PbTiO3/LaScO3 on SrTiO3(001) / an ML model of a dielectric-dependent hybrid+SOC (remark: this method failed a lab check) / hole barrier from the first layer into the second: 1.06 eV
GaSb0.9375As0.0625/Al0.625Ga0.375As0.5625Sb0.4375 heterostructure, coherently strained to (110)-oriented InAs / ML-HSE06+SOC (remark: this method failed a lab check) / hole barrier from the first layer into the second: 0.45 eV
BaY2ZnS5 (space group I4/mcm) / ML-DD-r2SCANH with spin-orbit coupling / predicted band gap: 2.61 eV
glassy Si–Al–Zr–B–O–N (14.9 at.% Si, 14.1 at.% Al, 7.5 at.% Zr, 5 at.% B, 29.3 at.% O and 29.3 at.% N) / ML-r2SCAN+rVV10 (remark: a learned potential made the glass) / formation energy: -2.13 eV/atom
MnTa2NbS6 (space group P-1), (001) surface / ML-r2SCAN / adsorption energy of O by r2SCAN: -0.10 eV
Rb2NaNbOF5 (space group I4mm) / ML-r2SCAN / hole mass: 25.7 m_e
(30-31) Ir2N surface (space group P6_3/mmc, #194) / ML-r2SCAN / adsorption energy of COOH by r2SCAN: -1.71 eV
Ga2AsP(110) with a C49-TiSi2 overlayer / ML-r2SCAN / interface energy: 1.02 J/m²